Values estimated by a neural network for real and hypothetical materials (not first-principles results).

Formula	Space group	Method	r2SCAN band gap without spin-orbit coupling [eV]
Ba3AlInN4	C2/c	ML-DFT (r2SCAN)	1.72
PdPt3Pb2I12Cl6	P-31c	ML-DFT (r2SCAN)	0.90